Surrogate-model predictions (not first-principles results):

We ran ML-DFT-r2SCAN on ScMgNiRu (space group F-43m) and found that its spectral position of the reflectivity minimum is 435 nm.